Estimates for ideal, clean interfaces

P-3m1 ZrS2 (0001)/I-42d CuInTe2 (103) by estimated r²SCAN+rVV10 => separation work 0.3 J/m^2
Fm-3m Ag(100) on R-3m Y2C(10-14) by estimated r²SCAN+rVV10 => separation work 1.8 J/m^2
R-3m Ti8C5 (0001)/Pm-3m NdB6 (111) by estimated r²SCAN+rVV10 => separation work 4 J/m^2
RuAl(110) on Sr-ended SrHfO3(010) (orthorhombic perovskite structure) by estimated r²SCAN+rVV10 (remark: this method failed a lab check: a work of adhesion's change between two substrates) => ideal work of separation (W_sep) 1 J/m^2